# Machine-learning estimates for known or invented materials (not first-principles results)

When a neutral vacant Te site in Ag2BeHfTe4 in I-4 (Te-rich) is calculated with ML-HSE06, the energy of formation is 2.8 eV. When a neutral vacant Pd site in TiTaNiPd in P4mm (Pd-rich) is calculated with ML-r²SCAN, the energy of formation is 2.4 eV.